# Properties predicted by machine learning for possibly hypothetical materials (not calculations)

[ML-r2SCAN+rVV10] HfV2Co (Cm): shear modulus = 66 GPa
[ML-r2SCAN+rVV10] Li3ThSnN3 (I2_12_12_1): shear modulus = 58 GPa
[ML-r2SCAN] ordered Cs0.25Na0.75GdH4 (Cmc2_1): shear modulus = 22 GPa
[ML-r2SCAN] TiZnCu12Si2Ge3 (R3): shear modulus = 43 GPa
[ML-r2SCAN+rVV10] GeTaS4 (I-42m): shear modulus = 20 GPa
[ML-r2SCAN+rVV10] Sc5Bi4S (R-3m): shear modulus = 40 GPa
[ML-r2SCAN] Ni4Cu3 (C2/c): shear modulus = 77 GPa
[ML-r2SCAN] ordered Cd0.375Mg0.625Cl2 (C2): shear modulus = 11 GPa
[ML-r2SCAN] Au3Ag4 (C2/m): shear modulus = 27 GPa
[ML-r2SCAN+D4] Mn2VTe4 (C2/m): shear modulus = 24 GPa
[ML-r2SCAN] Sr16LaNi8O32 (C2/m): shear modulus = 61 GPa
[ML-r2SCAN] Cu2CdSiTe4 (P-3): shear modulus = 21 GPa
[ML-r2SCAN+rVV10] PbSm2ThSr6 (C2/m): shear modulus = 12 GPa
[ML-r2SCAN] Hf2Ge2HI2Br6F3 (P2_12_12_1): shear modulus = 5 GPa
[ML-r2SCAN+U] Zn2MnTi2O8 (Cmcm): shear modulus = 59 GPa
[ML-r2SCAN] FeRuIrPt (Pmmm): shear modulus = 146 GPa